Predictions of a model fitted to DFT for known or invented materials (not simulated directly):

Q: What does ML-DFT (r2SCAN) give for CaCo₄Bi in F4̄3m?
A: The cohesive energy is 3.72 eV/atom.

Task: estimate the ML-r²SCAN+rVV10 result for Nb₆Te₆AsPSe₆ in P2/m.
Answer: cohesive energy 4.58 eV/atom

Q: What does ML-DFT (r2SCAN) give for Tm2OsB6 in Pbam?
A: The cohesive energy is 6.82 eV/atom.

Task: estimate the ML-r²SCAN+rVV10 result for Ba₂YbGeC in P4̄2m.
Answer: cohesive energy 4.09 eV/atom